Rough figures, taken from calculations and perturbed at random.

Method: approximate r²SCAN; property: metastable trap level Et − Ev (3+/2+); structure: C on N's site next to Mg on Ga's site in wurtzite GaN (P63mc); value: -0.03 eV.
Estimated segregation energy ΔE_seg vs. bulk for substitutional Ga on Si site 10 (5 Pt neighbors) in the amorphous Pt0.50Si0.50 contact film on Si (sample 3) (approximate HSE06 + SOC): about -1.4 eV.
If you need the complex binding energy (positive if bound) for (Li_Ga-V_O) (q = +1) formed from Li_Ga (q = -1) + V_O (q = +2) for the vacancy-lithium pair (VO–LiGa) in beta-gallium oxide (C2/m, monoclinic), approximate r²SCAN gives about 1.93 eV.
Approximate HSE predicts the complex binding energy (positive if bound) for (Cl_S-V_S) (q = +1) formed from Cl_S (q = +1) + V_S (q = 0) for the vacancy-chlorine pair (VS–ClS) in 2H-tungsten disulfide (P6_3/mmc, hexagonal) to be -0.3 eV.
With the approximate r²SCAN with HSE06 band edges functional, the n-type barrier height for a Zr3Ir/AlGaN2 (0001) Schottky contact (remark: this method failed its lab check) works out to 0.73 eV.
